Estimates for ideal, clean interfaces

| formula | functional | remark | work of separation [J/m²] |
|---|---|---|---|
| MgCu₂ (110)/Ca₂ZnN₂ (001) | ML-estimated r2SCAN+rVV10 | this method failed a lab check: work of separation | 1.99 |
| P63/mmc Sr(10-11) on R-3m KErS2(10-14) | ML-estimated r2SCAN+rVV10 | this method failed a lab check: work of separation | 0.94 |
| Cs₂HgO₂ (110)/Bi₂Te₃ (0001) | ML-estimated r2SCAN+rVV10 | - | 0.26 |
| Pm-3m AuZn(100) on P21/c As2S3(010) | ML-estimated r2SCAN+rVV10 | this method failed a lab check: work of separation | 0.74 |
| SrHg (111)/LaRh₂ (111) | ML-estimated r2SCAN+rVV10 | - | 2.2 |
| CsICl₂ (011̄2)/NaF (100) | ML-estimated r2SCAN+rVV10 | - | 0.16 |
| MnPd (110)/VNi₃ (001) | ML-estimated r2SCAN+rVV10 | - | 4.14 |
| Cmcm Hf3AlN(001) on I4/mmm Dy2O2Te(101) | ML-estimated r2SCAN+rVV10 | this method failed a lab check: work of separation | 1.94 |
| Pnma PtSi(100) on P-3m1 CaMg2N2(0001) | ML-estimated r2SCAN+rVV10 | this method failed a lab check: work of separation | 2.81 |
| Fd-3m HfMo2(111) on Pm-3m PrMg(100) | ML-estimated r2SCAN+rVV10 | - | 3.31 |
| Nb₃Au (110)/LuRh₂ (110) | ML-estimated r2SCAN+rVV10 | - | 5.45 |
| triclinic HfZrO₄ (001) [baddeleyite (001)]/FeP₂ (010) | ML-estimated r2SCAN+rVV10 | - | 1.6 |
| Fm-3m DyH2(111) on Fm-3m CdF2(111) | ML-estimated r2SCAN+rVV10 | this method failed a lab check: work of separation | 2.16 |
| ErSb (100)/BeSiN₂ (010) | ML-estimated r2SCAN+rVV10 | this method failed a lab check: work of separation | 1.14 |
| CoAl₂O₄ (100)/NaBr (100) | ML-estimated r2SCAN+rVV10 | - | 0.86 |
| Ti₃AlN (110)/PdGe (111) | ML-estimated r2SCAN+rVV10 | - | 4.11 |
| YB₆ (110)/NiAl (110) | ML-estimated r2SCAN+rVV10 | - | 2.84 |
| Fd-3m LaMg2(111) on I4/mcm Hf2Si(211) | ML-estimated r2SCAN+rVV10 | - | 2.32 |
| P63/mcm Hf5Si3(10-10) on R-3c NdAlO3(11-20) | ML-estimated r2SCAN+rVV10 | this method failed a lab check: work of separation | 2.83 |
| hexagonal NbN (101̄0)/InS (010) | ML-estimated r2SCAN+rVV10 | this method failed a lab check: work of separation | 0.71 |
| P-3m1 ThCu2P2(0001) on Ibam Ba2ZnBi2(110) | ML-estimated r2SCAN+rVV10 | - | 0.75 |
| Ti (0001)/CaZrO₃ (001) | ML-estimated r2SCAN+rVV10 | this method failed a lab check: a work of adhesion's change between two substrates | 2.49 |
| Cmcm ScSi(001) on P41212 Ti5Si4(001) | ML-estimated r2SCAN+rVV10 | - | 2.71 |
| Ni (001)/LaGaO₃ (120) | ML-estimated r2SCAN+rVV10 | this method failed a lab check: a work of adhesion's change between two substrates | 1.81 |
| Im-3m Na(100) on I4/mcm Fe2B(101) | ML-estimated r2SCAN+rVV10 | - | 1.17 |
| HoMg (110)/Cu (110) | ML-estimated r2SCAN+rVV10 | - | 2.89 |
| Hf₂Te (001)/LuRh₂ (110) | ML-estimated r2SCAN+rVV10 | - | 2.38 |
| Fm-3m ZrO2(110) on R-3c Al2O3(01-12) | ML-estimated r2SCAN+rVV10 | - | 1.86 |
| Ta (110)/Hf-terminated SrHfO₃ (010) | ML-estimated r2SCAN+rVV10 | this method failed a lab check: a work of adhesion's change between two substrates | 2.02 |
| MnSb (101̄0)/AlF₃ (112̄0) | ML-estimated r2SCAN+rVV10 | this method failed a lab check: work of separation | 0.43 |
| YSb (100)/P (010) | ML-estimated r2SCAN+rVV10 | this method failed a lab check: work of separation | 0.55 |
| Fm-3m NbN(100) on P-43m Cu3TaS4(110) | ML-estimated r2SCAN+rVV10 | this method failed a lab check: work of separation | 1.04 |